At the ML-r2SCAN shifted to the HSE06 gap level, K3Tc2O6 [R3] shows a n(E ⊥ c) at 589 nm of 2.36.
At the ML-r2SCAN shifted to the HSE06 gap level, YVO4 [I41/a] shows a n(E ⊥ c) at 589 nm of 2.26.
At the ML-r2SCAN+rVV10 shifted to the HSE06 gap level, F10 Hg1 Mn2 P1 [I4/mcm, tetragonal] shows a n(E ⊥ c) at 589 nm of 1.62.
According to ML-r2SCAN shifted to the HSE06 gap, Ba3(BO3)As [P63/mmc] has a n(E ⊥ c) at 589 nm of 2.45.
At the ML-r2SCAN+rVV10 shifted to the HSE06 gap level, MgCdTeS [P3m1] shows a n(E ⊥ c) at 589 nm of 2.54.
According to ML-r2SCAN+rVV10 shifted to the HSE06 gap, LaAgAs2Se6 [P-31c] has a n(E ⊥ c) at 589 nm of 3.51.
At the ML-r2SCAN+rVV10 shifted to the HSE06 gap level, LaPtI [P-3m1] shows a n(E ⊥ c) at 589 nm of 2.73.
At the ML-r2SCAN+U shifted to the HSE06 gap level, Ba1 Ni1 O8 Pd3 [R-3m, rhombohedral] shows a n(E ⊥ c) at 589 nm of 2.63.
At the ML-r2SCAN+rVV10 shifted to the HSE06 gap level, As1 Li2 P1 Sr2 [P-3m1, trigonal] shows a n(E ⊥ c) at 589 nm of 3.24.
According to ML-r2SCAN shifted to the HSE06 gap, Ca2CdH6 [P-3m1] has a n(E ⊥ c) at 589 nm of 2.25.
According to ML-r2SCAN shifted to the HSE06 gap, CdCa6V4O17 [R-3m] has a n(E ⊥ c) at 589 nm of 2.01.
At the ML-r2SCAN+rVV10 shifted to the HSE06 gap level, Ga5 Na1 Te8 [P-42m, tetragonal] shows a n(E ⊥ c) at 589 nm of 3.38.
At the ML-r2SCAN shifted to the HSE06 gap level, Be1 Mg1 S2 [P-4m2, tetragonal] shows a n(E ⊥ c) at 589 nm of 2.14.
At the ML-r2SCAN shifted to the HSE06 gap level, N1 Nb1 O6 W1 [I4_1md, tetragonal] shows a n(E ⊥ c) at 589 nm of 2.43.
According to ML-r2SCAN shifted to the HSE06 gap with spin–orbit coupling, Bi1 N1 Sr3 [P6_3/mmc, hexagonal] has a n(E ⊥ c) at 589 nm of 3.48.
According to ML-r2SCAN+rVV10 shifted to the HSE06 gap, F2 Tl1 [I4_1/a, tetragonal] has a n(E ⊥ c) at 589 nm of 1.86.
At the ML-r2SCAN shifted to the HSE06 gap level, Ac1 Bi1 Ca2 Se6 [R3, rhombohedral] shows a n(E ⊥ c) at 589 nm of 3.39.
At the ML-r2SCAN shifted to the HSE06 gap level, RbInS2 [R-3m] shows a n(E ⊥ c) at 589 nm of 2.43.
At the ML-r2SCAN shifted to the HSE06 gap level, ZnCaGe2N4 [I-4] shows a n(E ⊥ c) at 589 nm of 2.34.
According to ML-r2SCAN shifted to the HSE06 gap, O8 Rb3 Sn1 Tl3 [R-3m, rhombohedral] has a n(E ⊥ c) at 589 nm of 2.16.
According to ML-r2SCAN shifted to the HSE06 gap with spin–orbit coupling, Bi3 Nd1 O3 Se6 Sm2 [P4/nmm, tetragonal] has a n(E ⊥ c) at 589 nm of 3.68.
At the ML-r2SCAN+rVV10 shifted to the HSE06 gap level, O8 Se2 Zr1 [P-3m1, trigonal] shows a n(E ⊥ c) at 589 nm of 1.81.
According to ML-r2SCAN+rVV10 shifted to the HSE06 gap, Al1 Li1 Si1 Te4 [I-4, tetragonal] has a n(E ⊥ c) at 589 nm of 2.91.
At the ML-r2SCAN+rVV10 shifted to the HSE06 gap level, Br2 Co1 [R-3m, rhombohedral] shows a n(E ⊥ c) at 589 nm of 2.10.
At the ML-r2SCAN+rVV10 shifted to the HSE06 gap level, Br1 I2 K3 [P-3m1, trigonal] shows a n(E ⊥ c) at 589 nm of 1.72.
According to ML-r2SCAN shifted to the HSE06 gap, CsLiPdF6 [P42nm] has a n(E ⊥ c) at 589 nm of 1.67.
At the ML-r2SCAN+rVV10 shifted to the HSE06 gap level, Br9 I1 Mn6 Sn2 [R-3, rhombohedral] shows a n(E ⊥ c) at 589 nm of 2.46.
According to ML-r2SCAN+rVV10 shifted to the HSE06 gap, Br2 Cd1 Cu1 [R-3m, rhombohedral] has a n(E ⊥ c) at 589 nm of 2.31.
According to ML-r2SCAN shifted to the HSE06 gap, Ag1 Se1 Te1 Y1 [R-3m, rhombohedral] has a n(E ⊥ c) at 589 nm of 3.23.
At the ML-r2SCAN shifted to the HSE06 gap level, B2 H8 K1 Rb1 [R-3m, rhombohedral] shows a n(E ⊥ c) at 589 nm of 1.55.
According to ML-r2SCAN shifted to the HSE06 gap, Cu2 F8 Li1 N1 [P-42m, tetragonal] has a n(E ⊥ c) at 589 nm of 1.76.
At the ML-r2SCAN shifted to the HSE06 gap level, NdGa2O4Br [P4/mmm] shows a n(E ⊥ c) at 589 nm of 2.00.